compound; symmetry; system; theory; remark; result
tetragonal Ta₃Co₅B₂(311) slab; #127; -; ML-r2SCAN; -; work function 4.47 eV
tetragonal ZrMgPdCu₅; #107; -; ML-r2SCAN; -; bulk modulus B_0 134 GPa
interface of β-(InₓGa₁₋ₓ)₂O₃ (x = 0.125) with β-AlInₓGa₁₋ₓO₃ (x = 0.5), coherently strained to (001)-oriented β-Al₀.₇₅In₀.₅Ga₀.₇₅O₃; -; -; an ML model of a dielectric-dependent hybrid+SOC; this method failed a lab check; valence band discontinuity ΔE_v (positive if higher in β-In₀.₂₅Ga₁.₇₅O₃) 0.05 eV
cubic Tl₃InBi₄S₁₂; #214; antisite sulfur on the bismuth sublattice; ML-r²SCAN+rVV10 with HSE06 band edges; further charges may be stable; (−/0) thermodynamic transition level above the valence band edge 0.88 eV
hexagonal Pt; #194; Fe as a dilute alloying solute; ML-r2SCAN; -; ΔH_sol (elemental solute reference) -1.35 eV
Ba0.5Ca0.5Hf0.25Sn0.75O3/KTa0.5Nb0.5O3 on BaTiO3(001); -; -; an ML model of a dielectric-dependent hybrid+SOC; this method failed a lab check; valence band discontinuity ΔE_v (positive if higher in Ba₀.₅Ca₀.₅Hf₀.₂₅Sn₀.₇₅O₃) -0.54 eV
Cu5Zn3; P4/mmm; (110) surface; ML-r2SCAN; -; E_ads(O) from r2SCAN 0.27 eV
Ga(010) on LaAlO3(11−20) (rhombohedral perovskite structure); -; -; ML-r²SCAN+rVV10 with HSE06 band edges; -; E_c − E_F at the interface 1.45 eV
interface between largely disordered PbPd and a-HfO₂, interfacial oxygen 4.5 nm⁻²; -; -; ML-r2SCAN; a learned potential made the glass; unrelaxed interfacial separation energy per unit area 2.44 J/m^2
film of TiN(001) on CeO₂(111) (fluorite type); -; -; ML-r²SCAN+rVV10 with HSE06 band edges; -; E_c − E_F at the interface 0.72 eV
interface of LaₓBi₁₋ₓYO₃ (x = 0.5) with SrHfₓSn₁₋ₓO₃ (x = 0.75), coherently strained to (001)-oriented PrScO₃; -; -; an ML model of a dielectric-dependent hybrid+SOC; this method failed a lab check; conduction band discontinuity ΔE_c (positive if higher in SrHf₀.₇₅Sn₀.₂₅O₃) 1.22 eV
K4La3YSe8; P2; -; ML-r2SCAN; -; predicted band-gap energy 2.46 eV
ErPt₃–Si(001) interface, with Ir segregated at the interface; -; -; ML-r2SCAN; -; interfacial energy γ -0.27 J/m^2
cubic ordered Mg₀.₂₅Cd₀.₇₅O; #215; nitrogen dopant on an oxygen site; ML-r²SCAN with HSE06 band edges; further charges may be stable; (−/0) thermodynamic transition level above the valence band edge 1.85 eV
Y₀.₆₄Ta₀.₂₄W₀.₁₂O₁.₉₂ glass; -; -; ML-r²SCAN+rVV10; a learned potential made the glass; energy of formation -3.45 eV per atom
amorphous Zr46La19Hf18Y17 oxide; -; -; ML-r²SCAN+rVV10; a learned potential made the glass; modulus of elasticity 122 GPa